According to ML-r2SCAN, Zr3V2Cu (P4/mmm) has a reflectance at the dip of 46.5 %.

At the ML-r2SCAN level, tetragonal Au5Mg4 (#129) shows a solar-weighted absorptance of an optically thick sample of 16.5 %.

At the ML-HSE06 level, monoclinic InCsTe3 (#14) shows a predicted smallest direct gap including spin–orbit coupling (SOC) of 1.79 eV.

At the ML-r²SCAN+rVV10 level, trigonal Zn5BaAs4 (#164) (at a temperature of 300 K) shows a thermal-conductivity-weighted median phonon group velocity of 1.91 km/s.

At the ML-r2SCAN level, Ni2NdIn (I4/mcm) shows a σ_abs/V for a small spherical nanoparticle in water at λ = 700–1350 nm of 5.34 μm²/μm³.

At the ML-r²SCAN+rVV10 level, trigonal SrCa2Te3 (#164) (at a temperature of 300 K) shows a median lifetime of heat-carrying phonons of 16.2 ps.

According to ML-r²SCAN+rVV10, tetragonal Rh3SnS10 (#140) has a longitudinal sound velocity vL of 5.54 km/s.

According to ML-r²SCAN+rVV10, a film of Rh(100) on Cu3Al(021), fit 3 has a contact potential difference of 0.46 eV.